Estimates, from a fitted model

Each compound, then its ML-estimated atomic volume [Å³ per atom]
Eu₃TcH₆Br₃O₈: 13.82
TeH₁.₅Na₀.₅NF₅: 13.15
Na₃SnHF₈: 13.03
C₃H₆P₄I₆: 23.3
CsNiIr₂O₈: 15.14
NaGd₂CuS₄: 21.6
Cs3Al2Cl9: 32.0
Mg₈Hf₂Se₁₃: 23.1
Rb₆SrO₄: 24.2
MgH₅C₅N₇O₂: 11.45
LiH₂TeNO₃: 11.57
SrEr2Se4: 26.9
Bi₄IrH₈Cl₂O₂ (P2₁/c, no. 14): 15.89
RbAuCl₃: 29.3
Cs2ZnCr4H4O16: 15.04
HoSrB₅O₁₀: 10.55
ordered Ca₁.₅Sr₀.₅YSbO₆: 13.27
SmTe2Se: 27.9
Ca₃Pr₂W₂O₁₁: 13.45
ordered Na₁.₅K₀.₅S: 24.6
Ho₃TmMg₂S₇: 21.6
ordered CaSrFe₆O₁₁ (R-3m, no. 166): 11.57
H₆SeSnC₂OF₂: 12.28
Fe₀.₃Ir₀.₇H₁₂C₆NCl₂O₄: 10.68